Surrogate-model predictions

Crystal & Functional & Remark & Work of separation (WoS) [J/m²] \\
\hline
cubic lanthanum monosulfide (100) on top of tetragonal tungsten disilicide (101) & ML-r2SCAN+rVV10 & - & 2.05 \\
Pm-3m ScAl3(100) on F-43m ZnSe(100) & ML-r2SCAN+rVV10 & this method failed a lab check: work of separation & 1.36 \\